These calculated values have been blurred a little, so none is exact.

If approximate r2SCAN (VASP, on a learned potential's structure, cutoff ev: 450, mesh ang: 32, semicore: True) is used for a Σ9(221) coincidence-site-lattice boundary in molybdenum hosting sulfur in interstitial cavity no. 1, the resulting grain boundary segregation energy per defect is -2.83 eV.
At the approximate r2SCAN (VASP, on a learned potential's structure, coarse mesh) level, the grain boundary segregation energy per defect for a Σ5(210) GB in Mo with O substituted at the compressed site is -3.01 eV.
The grain boundary segregation energy per defect for a Σ5 (100) twist boundary in copper with oxygen occupying interstice 2 and sulfur replacing the host atom at the compressed site, according to approximate DFT (r2SCAN), is about 0.2 eV.
This section concerns a Σ11(332) copper grain boundary with carbon occupying interstice 1 and oxygen replacing the host atom at the spacious site, whose grain boundary segregation energy per defect in approximate r2SCAN (VASP, on a learned potential's structure, cutoff ev: 450, mesh ang: 32) is about -0.8 eV.
